# Predictions of a model fitted to DFT for materials that may not exist

crystal; space group; theory; remark; result
(131)-oriented La5Te7 surface; C2/m, #12; ML-r2SCAN; -; WF 3.45 eV
AlSb/GaAs interface, coherently strained to (110)-oriented InP; -; ML-HSE06 + spin-orbit coupling; this method failed a lab check; valence-band offset (first layer minus the second layer) 0.35 eV
Pr8Y4U3N15; Fmmm, #69; ML-r²SCAN+rVV10; -; bulk modulus B_0 156 GPa
NbPd3 on β-Ga2O3(100); -; ML-r²SCAN with HSE06 band edges; this method failed a lab check; barrier height Φ_Bn 0.59 eV